cubic Si(100) with a cubic CaO(100) overlayer, fit 3 was studied in ML-r2SCAN+rVV10 (remark: this method failed a lab check), where its ideal work of separation (W_sep) equals 1.03 J/m^2. Hf3Zn3LuF21 [C2/c] (at 300 K) was studied in ML-r²SCAN, where its lattice contribution to thermal conductivity in the isotopically pure limit equals 1.44 W/(m K). Within ML-HSE, aluminum oxyhydroxide (AlO(OH)) [Pca21] is found to have an ε_∞ of 2.87. Within ML-r²SCAN, the BeGeO2 (10-11) surface [P-3m1] (from the bulk band edges) is found to have a valence band maximum below the vacuum level of 5.53 eV. Within ML-r²SCAN, a neutral missing N atom in NiYN2 [P4/nmm] (N-rich) is found to have an E_form of 0.09 eV. the Ca3Co3Si2B4Ru6 (001) surface [P-4m2] was studied in ML-RPBE, where its adsorption energy of atomic hydrogen at the GGA-RPBE level equals -0.48 eV. Within ML-r2SCAN with HSE06 band edges, HfMo2/β-Ga2O3(100) (remark: this method failed a lab check) is found to have a barrier height Φ_Bn of 0.24 eV. Within ML-HSE, ordered Mg0.5Hg0.25Zn0.25Se [I-42m] is found to have an ε_∞ of 5.63.